Estimates, from a fitted model

Columns: ML-estimated band-gap energy [electron-volts]; ML-estimated static relative permittivity; ML-estimated volume per atom [Å³]
SnBa3S5 2.64, 14, 28.4
Ag8SrS5 1.03, 17, 20.5
Ag2Zr0.02Ge0.98S3 2.00, 10, 22.1
V3Tb5S6O7 0.82, 20, 15.20
CuP1.96Sb0.04BiSe6 1.23, 18, 24.8
MgNdCsSe3 2.78, 11, 31.9
K3V0.94Sb0.06O4 3.53, 7.4, 18.13
CdCa2SO6 5.01, 10, 13.12